Estimates, from a fitted model

For each compound: ML-estimated Debye temperature Θ_D [K]; ML-estimated enthalpy of formation ΔH_f [eV/atom]; ML-estimated bulk modulus [GPa]
ClHoMoO₄ 294 -2.67 66
cubic Nb-Mo compound Nb₀.₈₃Mo₀.₁₇ (space group Im3̄m, cubic) 291 -0.06 182
Na3C60 803 0.02 120
iridium manganese phosphide (IrMnP) 340 -0.56 186
orthorhombic cobalt niobium phosphide (CoNbP) (space group Pnma, orthorhombic) 506 -0.88 219
Nb-Cd-Ni compound NbCdNi 303 -0.12 157
La-Pd-Ga compound LaPdGa₃ 279 -0.76 90
CoN2 712 0.24 230
NaFe0.89Co0.11N 400 -0.32 70
La(AlPd)2 217 -0.87 98
Cs2Se 114 -1.32 13.8
erbium nickel phosphide (ErNi₄P₂) 424 -0.85 175
Mn-Cu-Ta compound MnCuTa 334 -0.05 177
iron nickel phosphide (FeNi₂P₂) 436 -0.52 179
Cu0.4Ta0.6 (space group P63/mmc) 290 -0.01 189
Pr-Mg-Pt compound PrMgPt₂ 206 -0.93 103